Learned estimates of DFT results for possibly hypothetical materials.

With ML-r²SCAN, we obtain for the (10-1) surface of Gd2C2Se (space group C2/m) a work function φ of 3.0 eV.
Calculations on AgOs on amorphous Al2O3 with ML-r²SCAN (remark: a learned potential made the glass; this method failed a lab check) yield a metal gate effective work function of 4.1 eV.
Calculations on In0.4375Al0.375Ga0.1875As0.875Sb0.125/GaSb, (001) orientation, at the in-plane lattice constant of InAs with ML-HSE06 + spin-orbit coupling (remark: this method failed a lab check) yield a CBO (GaSb relative to In0.4375Al0.375Ga0.1875As0.875Sb0.125) of 0.5 eV.
With ML-HSE06 + spin-orbit coupling, we obtain for ZnCdTe (6.25% Zn)/In0.75Al0.0625Ga0.1875As0.375Sb0.625, (001) orientation, at the in-plane lattice constant of In0.6875Ga0.3125Sb (remark: this method failed a lab check) a CBO (In0.75Al0.0625Ga0.1875As0.375Sb0.625 relative to Zn0.0625Cd0.9375Te) of -0.7 eV.